- CaIrF<sub>6</sub> in R-3, No. 148: ML-r2SCAN+U shifted to the HSE06 gap refractive index at 589 nm (across c) 1.6
- strontium oxyorthosilicate in R3m, No. 160: ML-r2SCAN shifted to the HSE06 gap refractive index at 589 nm (across c) 1.7
- Ca2PI in R-3m: ML-r2SCAN+rVV10 shifted to the HSE06 gap refractive index at 589 nm (across c) 2.6
- YAgP<sub>2</sub>Te<sub>6</sub> in P-31c, No. 163: ML-r2SCAN+rVV10 shifted to the HSE06 gap refractive index at 589 nm (across c) 4.3
- K<sub>2</sub>U(PO<sub>4</sub>)<sub>2</sub> in P-3, No. 147: ML-r2SCAN+U shifted to the HSE06 gap refractive index at 589 nm (across c) 1.6
- Rb2FeCuH6 in P-3m1: ML-r2SCAN shifted to the HSE06 gap refractive index at 589 nm (across c) 1.8
- KNaOsO<sub>4</sub> in I-4, No. 82: ML-r2SCAN shifted to the HSE06 gap refractive index at 589 nm (across c) 2.0
- Rb3Co2H9 in P63/mmc: ML-r2SCAN shifted to the HSE06 gap refractive index at 589 nm (across c) 1.7